Calculated results with some random noise added

Task: estimate the approximate HSE06 result for the Ca_Ga-Mg_Ga complex in hexagonal GaN.
Answer: neutral complex dissociation energy 0.19 eV

Q: What does approximate r2SCAN give for B_i in TiSi2 (Fddd) (C54)?
A: The migration energy (along [1 1 0]) is 1.82 eV.

Q: What does approximate HSE06 give for Zn substituting for Al immediately neighbouring Ca occupying one Al site in wurtzite AlN?
A: The charge-conserving binding energy for Ca_Al(0) + Zn_Al(0) → Ca_Al–Zn_Al(0) is 0.51 eV.

Task: estimate the approximate HSE06 result for a nearest-neighbor pair of Ti replacing a Hf atom and Lu in place of one Hf atom in monoclinic HfO2.
Answer: pair binding energy (Lu_Hf(-1) + Ti_Hf(-1) → Lu_Hf–Ti_Hf(-2)) -0.28 eV

Q: What does approximate HSE06 give for a nearest-neighbor pair of Mg on the Hf site and La replacing a Zr atom in HfZrO4 (Pc) (an ordered alloy) (remark: the host may rearrange around La_Zr–Mg_Hf(-1); the host may rearrange around Mg_Hf(0))?
A: The pair binding energy at total charge -1 is 0.65 eV.

Q: What does approximate HSE06 give for C on O's site next to a vacancy of O in bixbyite In2O3 (Ia-3) (remark: the host may rearrange around C_O–v_O(+4))?
A: The pair binding energy at total charge +4 is 0.13 eV.

Q: What does approximate HSE06 give for the F_O-H_i pair in zircon, ZrSiO4?
A: The E(0/-1) − E_VBM is 5.78 eV.

Task: estimate the approximate HSE06 result for the N_B substitutional defect as a nearest neighbour of N at a site normally held by B in h-BN.
Answer: energy released by the reaction N_B(0) + N_B(+1) → N_B–N_B(+1) 0.11 eV

Task: estimate the approximate HSE06 result for Ga at a site normally held by Si as a nearest neighbour of Ga occupying one Si site in alpha-quartz SiO2.
Answer: neutral binding energy 0.55 eV

Q: What does approximate r2SCAN give for interstitial As diffusion in ZnS (F-43m) (zinc-blende, charge -1)?
A: The long-range migration barrier (in all three dimensions) is 0.7 eV.

Task: estimate the approximate HSE06 result for As occupying one Si site directly beside one C atom in an interstitial position in diamond cubic Si.
Answer: binding energy for all-neutral constituents 0.66 eV

Task: estimate the approximate HSE06 result for N on O's site next to Na on Zn's site in wurtzite ZnO (remark: at or just beyond a band edge in HSE06).
Answer: energy of the -1/-2 transition above the valence band top 2.07 eV

Q: What does approximate r2SCAN give for the +3 state of In in interstitial configuration in hafnon, HfSiO4?
A: The activation energy for migration (along [0 0 1]) is 0.42 eV.

Task: estimate the approximate HSE06 result for the Cl_O-H_i complex in α-Al2O3.
Answer: (+2/0) level measured from the valence band maximum 5.18 eV

Q: What does approximate HSE06 give for a nearest-neighbor pair of a Ga vacancy and Al in place of one Ga atom in β-Ga2O3 (remark: the host may rearrange around Al_Ga–v_Ga(-2); Al_Ga–v_Ga can rearrange into a lower defect)?
A: The thermodynamic -1/-2 level above the valence band is 1.98 eV.

Task: estimate the approximate r2SCAN result for the N interstitial, q = -3 in Sc2O3 (Ia-3) (bixbyite) (remark: In r2SCAN a form with the displaced host atom further from the guest, or the host further rearranged, lies up to 0.3 eV below the lowest compact form).
Answer: migration energy (in all three dimensions) 1.9 eV